Estimates, from a fitted model

Columns: ML-estimated atomic volume [Å³]; ML-estimated bulk modulus [GPa]; ML-estimated melting point T_m [kelvin]; ML-estimated thermal conductivity [W/(m K)]
CaCu3Ba3.87Fe0.13O12: 14.2 90 1400 1.83
PtH5C5NClO4: 12.0 14 490 1.66
BaCrReO6: 14.2 80 1500 2.80
Tc3AsH3Cl2O: 15.8 28 770 2.45
Na3FeC3O9 (space group Ama2): 11.2 58 900 2.77
CeAsO3.2C0.8: 15.4 71 1400 2.27
SrW6O10: 11.8 210 2100 4.24
DyNi0.92Ir0.08C2: 12.1 170 1900 14.0
MnPH4NI4Te: 25 13 570 1.12
Ba5S2I6 (space group C2/m): 41 23 1200 0.78
CdGa2SO3 (space group P1): 15.6 80 1600 4.20
Ba2InGaSe5: 29 39 1300 0.68
DyCuPt3: 16.6 170 1800 30.2
LiLaSO: 17.4 73 1800 3.37
Li2La5Sn7: 28 58 1500 2.91
CuBi2S4: 23 46 960 0.71